# Surrogate-model predictions (not simulated directly)

Mg2HgSe3 (space group Pnma) by ML-r²SCAN+rVV10 → estimated logarithmic volume derivative of the minimum direct bandgap -2.46 eV
aluminium oxyiodide (space group P3m1) by ML-r²SCAN+rVV10 → estimated logarithmic volume derivative of the minimum direct bandgap -1.98 eV
C15Mg16AgN3O3S (space group P-1) by ML-r²SCAN+rVV10 → estimated logarithmic volume derivative of the minimum direct bandgap -0.42 eV
Ba3Cu3Y4O12 (space group I4/mcm) by ML-r2SCAN → estimated logarithmic volume derivative of the minimum direct bandgap -0.50 eV
HgGaAlSe4 (space group I-4) by ML-r²SCAN+rVV10 → estimated logarithmic volume derivative of the minimum direct bandgap -2.15 eV
B9H16O (space group P3_1) by ML-r²SCAN+rVV10 → estimated logarithmic volume derivative of the minimum direct bandgap 0.66 eV
AlNSeBr3 (space group P21/c) by ML-r²SCAN+rVV10 → estimated logarithmic volume derivative of the minimum direct bandgap 0.37 eV
In3GaFe2Ge6S15 (space group P1) by ML-r²SCAN+rVV10 → estimated logarithmic volume derivative of the minimum direct bandgap -0.08 eV
NaBiH16S9O3 (space group P3_1) by ML-r²SCAN+rVV10 → estimated logarithmic volume derivative of the minimum direct bandgap 0.33 eV
hafnium pyrovanadate (space group C2/c) by ML-r2SCAN → estimated logarithmic volume derivative of the minimum direct bandgap -1.23 eV
ordered Sr0.5Ca0.5HfO3 (space group Pmn2_1) by ML-r2SCAN → estimated logarithmic volume derivative of the minimum direct bandgap -1.90 eV
CsBiCuCl5 (space group C2/c) by ML-r²SCAN+rVV10 → estimated logarithmic volume derivative of the minimum direct bandgap -1.22 eV